| Formula | Symmetry | System | Functional | Remark | Trap level E_t − E_v (0/-) [eV] |
|---|---|---|---|---|---|
| AuAlSe3 | Cc | P on Se's site | ML-r2SCAN+rVV10 with HSE06 band edges | further charges may be stable | 0.65 |
| alpha-AlAsO4 | - | arsenic-site nitrogen (N(As)) | ML-DD-RSH-CAM | further charges may be stable | 6.04 |
| RbBTe3 | P2_1/c, monoclinic | vacancy on the rubidium sublattice (V(Rb)) | ML-r2SCAN+rVV10 with HSE06 band edges | further charges may be stable | 0.22 |
| Cu2HgSiTe2S2 | C2 | Cu vacancy | ML-HSE06 hybrid DFT | further charges may be stable | 0.03 |